Estimated by a model fitted to DFT

Q: What does ML-estimated r2SCAN+rVV10 give for Fm-3m La (110) grown on I4/mmm Gd2BiO2 (101)?
A: The work of separation is 2.3 J/m^2.

Q: What does ML-estimated r2SCAN+rVV10 give for R-3m HgIn (10-14) grown on I-42d AgGaS2 (101) (remark: this method failed a lab check: work of separation)?
A: The work of separation is 0.9 J/m^2.

Q: What does ML-estimated r2SCAN+rVV10 give for P-4m2 InGaAs2 (100) [zincblende (110)] grown on F-43m GaSb (100)?
A: The work of separation is 1.1 J/m^2.

Task: estimate the ML-estimated r2SCAN+rVV10 result for I4/mmm ZrH2(101) on Fm-3m Co2MnAl(100).
Answer: work of separation 3.1 J/m^2

Task: estimate the ML-estimated r2SCAN+rVV10 result for I4/mmm La2BiO2(101) on Fm-3m NaCl(100) (remark: this method failed a lab check: work of separation).
Answer: work of separation 0.5 J/m^2

Q: What does ML-estimated r2SCAN+rVV10 give for F-43m LiZnN (100) grown on Fd-3m C (100)?
A: The work of separation is 1.4 J/m^2.

Task: estimate the ML-estimated r2SCAN+rVV10 result for P42/mnm IrO2 (110) grown on P213 RuGe (100) (remark: this method failed a lab check: work of separation).
Answer: work of separation 2.3 J/m^2

Task: estimate the ML-estimated r2SCAN+rVV10 result for Fm-3m HgF2 (100) grown on P21/c Ca3WO6 (001).
Answer: work of separation 2.2 J/m^2